# Learned estimates of DFT results for possibly hypothetical materials (not calculations)

Within ML-r²SCAN+rVV10, Nb₀.₆₂Al₀.₂₆La₀.₀₆Si₀.₀₆Ox glass (remark: a learned potential made the glass) is found to have a mean cation coordination number of 5.29.
Within ML-r²SCAN, YNiPd3 [I4mm] is found to have a volume-specific absorption cross-section σ_abs/V of a small sphere in H₂O (700–1350 nm) of 4.79 μm²/μm³.